Throughout this document, values are a machine-learned model's estimates of what the named functional would produce, not calculations or measurements. Some random noise has been added.

The ML-HSE06 prediction for the neutral-state binding energy of O at a site normally held by Se with a single F atom replacing Se as its nearest neighbour in monolayer WSe2 is 0.7 eV.
With the ML-HSE06 functional, the pairing energy (isolated neutral defects minus neutral pair, positive if bound) for a pair of adjacent defects in GaP comprising a single Br atom replacing P and Nb on the Ga sublattice works out to 0.6 eV.
The ML-HSE06 functional places the binding energy (drop in energy from two distant neutral defects to one neutral pair) for a pair of adjacent defects in fluorite CeO2 comprising one Fe atom in an interstitial position and an interstitial F atom at 2.53 eV.
Using ML-HSE06, we find that the pair binding energy for O at a site normally held by Se paired with one Ti atom in an interstitial position at nearest-neighbour distance in zinc-blende ZnSe (remark: all defects neutral) is about 1.42 eV.
The entry for a complex of one Al atom in an interstitial position and the Pd_Al substitutional defect at nearest-neighbour separation in LaAlO3 records the ML-HSE06 pairing energy (isolated neutral defects minus neutral pair, positive if bound) as 5.4 eV.
As for In0.5Ga0.5As, with In and Ga in alternate (001) planes (the real alloy is mostly random) containing the Bi_In substitutional defect and one Ni atom in an interstitial position as nearest neighbours, the neutral-pair binding energy (positive when the pair is more stable than its separate neutral parts) with ML-HSE06 comes out at about 0.26 eV.
The short answer is that the ML-HSE06 pair binding energy (energy of the isolated neutral defects minus that of the neutral pair) for the 1NN complex of one Ni atom in an interstitial position with B occupying one Zn site in zinc-blende ZnTe is 1.7 eV.
Estimated binding energy (separated minus paired, all defects neutral) for a defect pair in GaSb with an extra Al atom between lattice sites next to substitutional Cu on the Ga site (ML-HSE06): 1.7 eV.
For an adsorbed Zn atom with one Si atom in place of a host Mo atom as its nearest neighbour in monolayer MoSe2, the pair binding energy (energy of the isolated neutral defects minus that of the neutral pair) at the ML-HSE06 level of theory is 2.1 eV.
If ML-HSE06 is used for the nearest-neighbour pair of a single P atom replacing Te and F on the Te sublattice in ZnTe (F-43m) (remark: all defects neutral), the resulting binding energy is 1.9 eV.
The value we adopt for the ML-HSE06 neutral-pair binding energy (positive when the pair is more stable than its separate neutral parts) of fluorite CeO2 containing the V_O defect and Mo at an interstitial site as nearest neighbours is about 0.7 eV.
At the ML-HSE06 level, the pair dissociation energy (energy needed to split the neutral pair into isolated neutral defects) for substitutional La on the Mo site with the Mo vacancy as its nearest neighbour in monolayer MoS2 is about 1.1 eV.
Question: For bixbyite Y2O3 with Fe at an interstitial site sitting right next to an interstitial F atom, what is the pair binding strength (energy by which the neutral pair lies below its separate neutral constituents) in ML-HSE06? Answer: 4.0 eV.
For a system consisting of a complex of one Se atom in place of a host O atom and the Pd interstitial at nearest-neighbour separation in quartz-type GeO2, the ML-HSE06 binding energy (energy released when two neutral defects form a neutral pair) is 0.2 eV.
